Ir(111)/SiC(101̄0) (4H structure) | ML-r²SCAN+rVV10 with HSE06 band edges | Φ_Bn 1.94 eV
ScSb on α-Ga2O3(11-20) | ML-r²SCAN with HSE06 band edges (remark: this method failed a lab check) | Φ_Bn 0.36 eV
Si₃₁.₅B₃.₁O₆₀.₈N₄.₆ glass | ML-r²SCAN+rVV10 (remark: a learned potential made the glass) | mass density 2.23 g/cm³
amorphous SiO₂/HfO₂ stack with an oxide layer whose cations are 75% samarium and 25% bismuth | ML-r2SCAN (remark: a learned potential made the glass; this method failed a lab check; the HfO2 is largely crystalline) | V_t shift -0.601 V